Properties predicted by machine learning for known or invented materials (not first-principles results):

Hf2MoCMn (No. 51), (001)-oriented surface / ML-r²SCAN / r2SCAN-calculated hydrogen adsorption energy ΔE_H: -1.01 eV
Na3Ca(CO3)(PO4) (No. 1) / ML-r²SCAN / bulk modulus: 59 GPa
Si0.49Y0.4Ta0.11O1.86 glass / an ML model of a learned potential / dens.: 4.16 g cm⁻³
bilayer SiSe2 / ML-r2SCAN+rVV10 (remark: this method failed a lab check) / ideal work of separation: 0.248 J/m2
PdZn/diamond(110) interface / ML-r2SCAN with HSE06 band edges (remark: this method failed a lab check) / φBn: 4.08 eV
glassy W0.7Y0.26Co0.04 / ML-r²SCAN (remark: a learned potential made the glass) / E_form: 0.45 eV atom⁻¹
amorphous Bi59Al29Mg12 oxide / ML-HSE06 (remark: a learned potential made the glass) / estimated gap with tail states: 3.39 eV
NaMgYS3 (No. 160) / ML-HSE06 / estimated band gap: 3.41 eV
TiAu2Cu (No. 59), (001)-oriented surface / an ML model of the study of adsorption in HSE06 (starting from r2SCAN's structures) / energy of adsorption of CO from the Heyd–Scuseria–Ernzerhof (HSE06) functional: -0.97 eV
film of a-Dy0.6Nd0.4O1.5 on 4H-SiC / ML-r2SCAN with hybrid band edges (remark: a learned potential made the glass; this method failed a lab check; 4f levels left out) / band offset CBM(Dy0.6Nd0.4O1.5) − CBM(4H-SiC): -0.22 eV
C13H11Br2NO3Te2 (No. 2) / ML-r2SCAN+rVV10 / effective mass of holes: 3.8 mₑ
boron silicon oxynitride glass (B0.59Si0.41O1.137N0.379) / ML-r2SCAN+rVV10 (remark: a learned potential made the glass) / E_form: -2.21 eV atom⁻¹
Na3DyP2 (P-3m1), Mg on Dy's site / ML-HSE06 (remark: further charges may be stable; 4f levels left out) / (-/0) defect level above the top of the valence band: 0.07 eV
CuScS2 (No. 156), Cl dopant on a S site, at the chemical potential limit most favorable to the defect / ML-r2SCAN with HSE06 band edges (remark: further charges may be stable) / E_form (EF at midgap): 0.72 eV
In0.6875Al0.3125As0.5625P0.4375/In0.375Al0.1875Ga0.4375As heterojunction on InP(001) / ML-HSE06 + spin-orbit coupling (remark: this method failed a lab check) / band offset VBM(In0.6875Al0.3125As0.5625P0.4375) − VBM(In0.375Al0.1875Ga0.4375As): -0.27 eV
Zr6AlGa2Co6 (No. 31) / ML-r²SCAN / unscreened plasma frequency: 1.81 eV